Estimates from a network trained on simulations for real and hypothetical materials:

single-layer arsenene/Ag(111); ML-r²SCAN+rVV10; unrelaxed work of separation 0.83 J/m²
TiTe2O8 (space group P-3m1, #164); ML-r²SCAN+rVV10 (remark: without LO-TO splitting); highest zone-center phonon frequency 891 cm-1